A fitted model's guesses for materials that may not exist (not simulated directly)

ML-DFT-PBEsol predicts that La3BC2N(131) (Cmcm) has a surface energy per unit area of 0.9 J/m^2.
ML-r2SCAN+rVV10 with HSE06 band edges gives Fm-3m Cu(111) on P43212 Y2Ge2O7(001) (remark: this method failed a lab check) an electron barrier height of 1.6 eV.